Learned estimates of DFT results (not simulated directly):

ML-HSE06 hybrid DFT run on trigonal Rb₃ScV₂O₈ (P3̄m1) finished: estimated band gap = 4.69 eV
ML-r2SCAN+rVV10 with HSE06 band edges run on Fm-3m YN(100) on Fm-3m SrSe(100) finished: valence offset (film less substrate) = 0.97 eV
ML-r2SCAN, quasi-harmonic to first order run on monoclinic Y₄Fe₂C₅ (C2/m) finished: mean linear thermal expansion at 300 K by r2SCAN = 7.2 10⁻⁶/K
ML-r2SCAN+rVV10 run on amorphous Ta78Y13Al9 oxide (remark: a learned potential made the glass) finished: density = 7.11 g/cm³
ML-r2SCAN with HSE06 band edges run on monoclinic CaAgScS₃ (P2₁/m), Zr_Sc, in the growth that favours it most (remark: further charges may be stable) finished: formation energy with Fermi level in mid gap = 0.48 eV
ML-GGA-PBEsol run on DyHf3Sc3V6Cd (F-43m) finished: energy of formation = 0.13 eV/atom
ML-HSE06 + spin-orbit coupling run on junction between Si₀.₄₀₆₂₅Ge₀.₅₉₃₇₅ and Si₀.₈₇₅Ge₀.₀₉₃₇₅Sn₀.₀₃₁₂₅ grown on Ge(110) (remark: this method failed a lab check) finished: hole barrier from the first layer into the second = 0.22 eV
ML-r2SCAN meta-GGA run on tetragonal Co₃PdCa₄ (P4/mmm) finished: bulk modulus = 50.9 GPa
ML-r2SCAN meta-GGA run on tetragonal TiSiTe(001) (P4/nmm) finished: adsorption energy of O by r2SCAN = 1.58 eV
ML-r2SCAN with HSE06 band edges run on Sc/β-Ga₂O₃(001) metal-semiconductor junction (remark: this method failed a lab check) finished: electron barrier = -0.05 eV
ML-r2SCAN meta-GGA run on orthorhombic LuZn₃ (Pnma) finished: estimated band gap = 0.00 eV
ML-r2SCAN meta-GGA run on orthorhombic ZnSi₄S₃O₉ (Cmmm) finished: estimated band gap = 2.89 eV
ML-r2SCAN meta-GGA run on cubic YMnRh₂ (Fm3̄m) finished: bulk modulus = 137 GPa
ML-r2SCAN meta-GGA run on LiNi4Zn8 (I4/mmm), (110) surface finished: surface energy = 1.43 J/m2
ML-r2SCAN meta-GGA run on orthorhombic YRhSc₄ (Cmmm) finished: estimated band gap = 0.00 eV
ML-r2SCAN meta-GGA run on amorphous Si81Hf19 oxynitride with 19% N (remark: a learned potential made the glass) finished: static dielectric constant = 6.45
ML-r2SCAN on a learned potential's paths run on hexagonal tantalum (P6/mmm), migration of the Ta vacancy, path: the easiest finished: migration barrier = 0.76 eV
ML-r2SCAN with HSE06's shift run on amorphous Ta60Ca40 oxide (remark: a learned potential made the glass; this method failed a lab check) finished: estimated Tauc gap = 5.00 eV
ML-r2SCAN meta-GGA run on monoclinic Cs₂Na₂B₁₀O₁₇(110) (C2/c) finished: surface energy = 0.48 J/m2
ML-r2SCAN+rVV10 with HSE06 band edges run on NbIr(100) on BaO(100) (remark: this method failed a lab check) finished: electron barrier = 0.10 eV
ML-r2SCAN+rVV10 run on orthorhombic Rb₂TiO₂S (Cmcm) finished: energy of formation = -2.38 eV/atom
ML-r2SCAN meta-GGA run on monoclinic YCu₂Te₃ (C2/m) finished: bulk modulus = 34.7 GPa
ML-r2SCAN+rVV10 with HSE06 band edges run on cubic Ga₇AlSb₈ (F4̄3m), Zn_Al, in the growth that favours it most (remark: further charges may be stable) finished: formation energy with Fermi level in mid gap = -0.18 eV
ML-r2SCAN meta-GGA run on monoclinic Na₂Pr₄O₂Cl₉(111̄) (P2₁/m) finished: surface energy = 0.28 J/m2